formula  symmetry  system  method  remark  result
amorphous Ge₃₅Si₁₅Sb₉Te₁₆S₂₅ (at.%)  -  -  ML-HSE06 hybrid DFT  a learned potential made the glass  predicted bandgap without tail states 1.6 eV
In0.5625Al0.1875Ga0.25As0.625P0.375/In0.375Al0.625As on InP(001)  -  -  ML-HSE06+SOC  this method failed a lab check  barrier height for holes going from In₀.₅₆₂₅Al₀.₁₈₇₅Ga₀.₂₅As₀.₆₂₅P₀.₃₇₅ to In₀.₃₇₅Al₀.₆₂₅As 0.1 eV
(101̄)-oriented monoclinic ScNb₃N₆ surface  P2₁/m, no. 11  -  ML-r2SCAN meta-GGA  -  ionisation energy 5.4 eV
cubic NiSrPdTiO₆  F4̄3m, no. 216  -  ML-r2SCAN meta-GGA  -  shear modulus 101 GPa
rhombohedral Ba₃Pd₇Si₂  R3̄m, no. 166  -  ML-r2SCAN meta-GGA  -  predicted bandgap 0.0 eV
amorphous SiO₂/HfO₂ stack with an oxide layer whose cations are 50% aluminum and 50% ytterbium  -  -  ML-r2SCAN meta-GGA  a learned potential made the glass; this method failed a lab check; the HfO2 is largely crystalline  gate threshold voltage shift -0.08 V
film of ferroelectric orthorhombic HfO₂ (100) on cubic BAs (110), coincidence cell 2  -  -  ML-r2SCAN+rVV10 with HSE06 band edges  -  barrier height for holes going from HfO₂ to BAs -4.3 eV
tetragonal NbTe₄ (100) deposited on pyroxene-type BiGaO₃ (001)  -  -  ML-r2SCAN+rVV10  this method failed a lab check  work of separation W_sep 0.4 J m-2
monoclinic LiGdF₄  P2₁/c, no. 14  -  ML-r2SCAN meta-GGA  -  ε(0) 10
AuSe  Fm-3m  neutral Se vacancy, Se-rich  ML-r2SCAN+rVV10  -  formation energy E_f 0.8 eV
Zr8Si16O39  F-43m  -  ML-r2SCAN meta-GGA  -  shear modulus 84 GPa
(21̄1̄2)-oriented trigonal LaTlTeO₆ surface  P312, no. 149  -  ML-r2SCAN meta-GGA  -  ionisation energy 6.6 eV
triclinic K₁₆La₄Np₉Os₃O₄₈  P1̄, no. 2  -  ML-r2SCAN+U  -  effective mass of holes 18 m₀
A15 Ta₃Sn  -  Sn and Ta on each other's sites, charge: 0  ML-r2SCAN meta-GGA  -  energy required to interchange two atoms on nearby lattice sites 0.5 eV
cubic SbOF  F4̄3m, no. 216  temperature: 300  ML-r2SCAN meta-GGA  -  direction-averaged phonon thermal conductivity of the isotopically pure crystal at 300 K from the Boltzmann transport equation with r2SCAN 2.7 W m-1 K-1
(230)-oriented orthorhombic BeAl₃As₃S surface  Pmn2₁, no. 31  -  ML-r2SCAN meta-GGA  -  surface formation energy 0.7 J m-2
Ta (110) bonded to calcium hexaboride-structured LaB₆ (111)  -  -  ML-r2SCAN+rVV10  this method failed a lab check  work of separation W_sep 3.3 J m-2
rhombohedral WO₃  R3̄c, no. 167  Hᵢ  ML-DD-RSH-CAM  further charges may be stable  trap level Et − Ev (0/+) 3.0 eV
tetragonal SrCdO₂  P4/mmm, no. 123  -  ML-r2SCAN meta-GGA  -  high-frequency dielectric constant 4.8
Ca10MgBi3PbI15  Pmmm  -  ML-r2SCAN+rVV10  -  heat of formation -1.6 eV per atom
(010)-oriented monoclinic La₂Pt₆P surface  C2/m, no. 12  -  ML-r2SCAN meta-GGA  -  work function Φ 4.0 eV
tetragonal HgO  P4₂/mnm, no. 136  -  ML-r2SCAN, quasi-harmonic to first order  -  r2SCAN-calculated average linear thermal expansivity at T = 300 K 7 ppm/°C
Au with Hg in solid solution (600 K)  -  -  ML-r2SCAN meta-GGA  -  ΔG_seg at grain boundaries -0.3 eV
IrRh on an a-ZrO₂ substrate  -  -  ML-r2SCAN meta-GGA  a learned potential made the glass  unrelaxed work of adhesion 1.8 J m-2